Estimated by a model fitted to DFT

* 4H-SiC, Sn_C-Ti_Si pair: ML-HSE06 (remark: shallow levels aren't counted) 0/-1 level, VBM-referenced 2.99 eV
* m-ZrO2, Ag_Zr-N_O pair: surrogate HSE06 (remark: shallow levels aren't counted) E(-2/-4) − E_VBM 2.81 eV
* monoclinic HfO2 in P21/c, substitutional Nb on the Hf site in the first coordination shell of one B atom in place of a host Hf atom: surrogate HSE06 (remark: shallow levels aren't counted) transition level below conduction band (0/-1) 1.56 eV
* GaN in P63mc, Lu migration by the interstitial mechanism, wurtzite, charge +1: estimated r2SCAN activation energy for migration 1.75 eV